1. BeCe₂LiCsN₄ [P2₁, #4]: ML-r2SCAN meta-GGA E_f -1.10 eV/atom